crystal, theory, remark, result
La0.5Bi0.5AlO3/CaHf0.5Ti0.5O3 on SrTiO3(001), an ML model of a dielectric-dependent hybrid+SOC, this method failed a lab check, conduction band offset E_c(CaHf0.5Ti0.5O3) − E_c(La0.5Bi0.5AlO3) 0.28 eV
AgTaO3/PbSnO3 on Ba0.5Pb0.5HfO3(001), an ML model of a dielectric-dependent hybrid+SOC, this method failed a lab check, conduction band offset E_c(PbSnO3) − E_c(AgTaO3) -0.25 eV